Estimates for ideal, clean interfaces

| compound | functional | work of separation per unit area [J/m^2] |
|---|---|---|
| cubic TiCoSb (110)/hexagonal InGaO3 (11-20) stack | estimated r²SCAN+rVV10 | 2.28 |